Within ML-RPBE, the (110) surface of AgPbZn2O4 (I-42m) is found to have an E_ads(Cl) from RPBE of 0.03 eV.

Within ML-RPBE, SrCuVSe3 (210) (P2_1/m) is found to have an E_ads(C) from RPBE of 4.16 eV.

The (10-1) surface of MnHf7O16 (P2/m) was studied in ML-RPBE, where its E_ads(O) from RPBE equals 2.83 eV.

Within ML-RPBE, AgNiSbS3 (011) (P2_12_12_1) is found to have an E_ads(H) from RPBE of 0.06 eV.